Rough figures, taken from calculations and perturbed at random

hexagonal GaN, As_N-V_Ga pair
functional: approximate HSE06
remark: As_N–v_Ga can rearrange into a lower defect
Fermi-level-dependent binding energy at the conduction band's bottom: 1.7 eV

4H-SiC, B on C's site next to Be on Si's site
functional: approximate HSE06
remark: B_C–Be_Si can rearrange into a lower defect
complex binding energy for total charge -1: 1.36 eV